Predictions of a model fitted to DFT (not calculations).

Formula & Symmetry & Method & Predicted energy band gap [eV] \\
\hline
CrW6Sc3 & P21/m & ML-DFT-r2SCAN & 0.00 \\
LaMg2InO5 & P2_1/c & ML-DFT-r2SCAN & 3.22 \\
TiCuAg2 & P4/nmm & ML-DFT-r2SCAN & 0.00 \\
NbCrP & Pnma & ML-DFT-r2SCAN & 0.00 \\